Estimates, from a fitted model

# ML-estimated Debye temperature [K]; ML-estimated bulk modulus [GPa]; ML-estimated thermal conductivity λ [W/(m K)]; ML-estimated ΔH_f [eV/atom]
As<sub>3</sub>Si<sub>2</sub>Te<sub>6</sub> 202 37 0.97 -0.13
PrZrTa 181 71 9.6 -0.02
Cs2GeN2 174 31 1.67 -0.31
Nb<sub>0.9854</sub>Pt<sub>0.0146</sub> (Im-3m) 270 180 41.9 -0.05
NdGe2Ir2 276 160 17.0 -0.82
BaMnFeAs<sub>2</sub> 269 57 2.16 -0.73
Os0.6Ni0.4 417 310 57 0.07
HoSiAu 302 110 4.77 -0.84
NaFeSi (P4/nmm) 362 52 7.0 -0.15
LaSr<sub>0.4</sub>Ba<sub>0.6</sub>ZnO<sub>4</sub> (I4/mmm) 372 110 1.83 -2.91
Rb(CuTe)<sub>2</sub> 171 33 7.8 -0.51
DyLiAs<sub>2</sub> 280 68 11.6 -1.11
CdNiS2 (P4/nmm) 270 67 2.58 -0.55
Tb2Ge2Rh 310 100 8.1 -0.99
IrAu<sub>9</sub> 164 180 68 0.09
SrIn 189 29 17.4 -0.50
EuPd<sub>13</sub> 256 170 39.0 -0.18
In<sub>2</sub>PdPt 217 140 42.0 -0.61
LuDy<sub>2</sub>Cd 180 52 13.1 -0.26
Er<sub>0.9</sub>Sr<sub>0.1</sub> 163 37 5.7 -0.04
Ce<sub>3</sub>Nb<sub>2</sub>O<sub>6</sub> 373 150 2.89 -3.21
Ce<sub>0.5</sub>Pr<sub>0.5</sub>B<sub>5.87</sub> 699 180 45.9 -0.54
Sr<sub>8</sub>In<sub>14.2</sub>Si<sub>31.8</sub> 300 64 10.9 -0.18
CeFe2Si2 398 110 6.4 -0.60